Learned estimates of DFT results for known or invented materials

crystal; symmetry; method; max. shear d coefficient [pC/N]
hexagonal GaFeLa3Se7; P63; ML-r2SCAN and HSE06; 63
monoclinic FP3Se6; C2; ML-r2SCAN+rVV10 and r2SCAN; 76
orthorhombic MnMoF4; Pmn21; ML-r2SCAN+U and HSE06; 9.5
tetragonal AlBiP2; P-4m2; ML-r²SCAN; 5.7
Mg3BeO4; P-4m2; ML-r²SCAN; 11.0
tetragonal Bi2HgSe4; I-4; ML-r²SCAN; 44
triclinic Sn3Ba2O8; P1; ML-r²SCAN; 12.4
BaAl2O4; P21; ML-r²SCAN; 10.8
monoclinic GeTa2O6; Cc; ML-r²SCAN; 9.5
hexagonal SrB2O4; P63; ML-r²SCAN; 2.26
monoclinic InP3S6; C2; ML-r2SCAN+rVV10 and r2SCAN; 72
monoclinic Mo2Sr3O7; Cc; ML-r2SCAN+U and HSE06; 5.5
ScNb3(PO4)6; R3; ML-r²SCAN; 2.54
tetragonal Mg2TeSe; I-42d; ML-r2SCAN+rVV10 and r2SCAN; 9.2
orthorhombic SnNiSrSe4; Ama2; ML-r2SCAN+rVV10 and r2SCAN; 8.9
orthorhombic Na2STeO7; Ama2; ML-r²SCAN; 15.8